Estimated by a model fitted to DFT

{"formula": "fcc Rh(110) on cubic LaNi2(100)", "xc": "ML-r2SCAN+rVV10", "ideal work of separation [J m-2]": 4.32}
{"formula": "Pm-3m LaAlO3(100) on P4/nmm BiOF(001)", "xc": "ML-r2SCAN+rVV10", "ideal work of separation [J m-2]": 1.81}
{"formula": "orthorhombic InGaN2(100) [wurtzite (11-20)] on monoclinic Al2O3(100)", "xc": "ML-r2SCAN+rVV10", "ideal work of separation [J m-2]": 0.81}
{"formula": "P63/mmc Ru2B3(10-12) on Pnma GaO2H(100)", "xc": "ML-r2SCAN+rVV10", "remark": "this method failed a lab check: work of separation", "ideal work of separation [J m-2]": 1.13}
{"formula": "monoclinic Sr2B2O5(100) on rhombohedral B6P(01-12)", "xc": "ML-r2SCAN+rVV10", "ideal work of separation [J m-2]": 1.73}
{"formula": "cuprite Cu2O(111) on orthorhombic CsS(010)", "xc": "ML-r2SCAN+rVV10", "ideal work of separation [J m-2]": 0.86}
{"formula": "P213 PtAl(111) on Pm-3m LaPb3(100)", "xc": "ML-r2SCAN+rVV10", "ideal work of separation [J m-2]": 2.48}
{"formula": "Fm-3m Tl2PtCl6(111) on P63/mmc BN(0001)", "xc": "ML-r2SCAN+rVV10", "ideal work of separation [J m-2]": 0.35}
{"formula": "Pm-3m BaMoO3(111) on Fm-3m HoAs(100)", "xc": "ML-r2SCAN+rVV10", "ideal work of separation [J m-2]": 2.01}
{"formula": "orthorhombic InI(111) on chalcopyrite MgGeP2(110)", "xc": "ML-r2SCAN+rVV10", "ideal work of separation [J m-2]": 0.66}
{"formula": "Fm-3m ScB12(111) on I4/mmm TiGa3(001)", "xc": "ML-r2SCAN+rVV10", "ideal work of separation [J m-2]": 4.69}
{"formula": "fluorite-type PtIn2(111) on L12 VRh3(111)", "xc": "ML-r2SCAN+rVV10", "ideal work of separation [J m-2]": 2.86}
{"formula": "tetragonal CuAu(110) on TaN(10-11) (P-6m2)", "xc": "ML-r2SCAN+rVV10", "ideal work of separation [J m-2]": 3.76}
{"formula": "cubic AgBr(100) on cubic CaS(100)", "xc": "ML-r2SCAN+rVV10", "ideal work of separation [J m-2]": 1}
{"formula": "cubic HoTl(100) on cubic CdF2(110)", "xc": "ML-r2SCAN+rVV10", "remark": "this method failed a lab check: work of separation", "ideal work of separation [J m-2]": 3.71}
{"formula": "tetragonal W2B(101) on tetragonal RbAgO(110)", "xc": "ML-r2SCAN+rVV10", "remark": "this method failed a lab check: work of separation", "ideal work of separation [J m-2]": 1.38}
{"formula": "tetragonal CuGaS2(110) on cubic KCl(100)", "xc": "ML-r2SCAN+rVV10", "ideal work of separation [J m-2]": 0.28}
{"formula": "tetragonal VNi3(001) on kesterite Cu2ZnSnS4(001)", "xc": "ML-r2SCAN+rVV10", "remark": "this method failed a lab check: work of separation", "ideal work of separation [J m-2]": 2.86}
{"formula": "rhombohedral Sr2NI(10-14) on cubic TiNiSn(110)", "xc": "ML-r2SCAN+rVV10", "ideal work of separation [J m-2]": 1.35}
{"formula": "Fddd TiSi2(001) on R-3m RbTbS2(0001)", "xc": "ML-r2SCAN+rVV10", "remark": "this method failed a lab check: work of separation", "ideal work of separation [J m-2]": 0.27}
{"formula": "Ca(111) on LaAlO3(10−10) (rhombohedral perovskite structure)", "xc": "ML-r2SCAN+rVV10", "remark": "this method failed a lab check: a work of adhesion's change between two substrates", "ideal work of separation [J m-2]": 1.11}
{"formula": "TaN(10-10) (P-62m) on orthorhombic BaBr2(100)", "xc": "ML-r2SCAN+rVV10", "remark": "this method failed a lab check: work of separation", "ideal work of separation [J m-2]": 1}
{"formula": "cubic TbHg(110) on hexagonal MoC(10-10)", "xc": "ML-r2SCAN+rVV10", "ideal work of separation [J m-2]": 3.35}
{"formula": "bcc Ta(110) on tetragonal ScVO4(101)", "xc": "ML-r2SCAN+rVV10", "remark": "this method failed a lab check: work of separation", "ideal work of separation [J m-2]": 2.57}
{"formula": "Pm-3m TbMg(110) on P63/mmc Be(0001)", "xc": "ML-r2SCAN+rVV10", "ideal work of separation [J m-2]": 2.15}
{"formula": "R-3c Ti2O3(11-20) on P63/mmc Ti(10-11)", "xc": "ML-r2SCAN+rVV10", "ideal work of separation [J m-2]": 3.59}
{"formula": "F-43m ScAuSn(110) on Fm-3m Mg2Si(110)", "xc": "ML-r2SCAN+rVV10", "ideal work of separation [J m-2]": 2.38}
{"formula": "cubic Cu3VS4(110) on tetragonal TlAlF4(001)", "xc": "ML-r2SCAN+rVV10", "ideal work of separation [J m-2]": 0.41}
{"formula": "β-W(110) on fcc Au(111)", "xc": "ML-r2SCAN+rVV10", "ideal work of separation [J m-2]": 4.06}
{"formula": "P-4m2 InGaAs2(100) [zincblende (110)] on Pa-3 RuSe2(100)", "xc": "ML-r2SCAN+rVV10", "ideal work of separation [J m-2]": 1.1}
{"formula": "tetragonal ZnGa2Te4(100) on cubic AgBr(100)", "xc": "ML-r2SCAN+rVV10", "ideal work of separation [J m-2]": 0.35}
{"formula": "Pm-3m Ti3AlC(100) on P4/mbm Nb3B2(100)", "xc": "ML-r2SCAN+rVV10", "ideal work of separation [J m-2]": 4.52}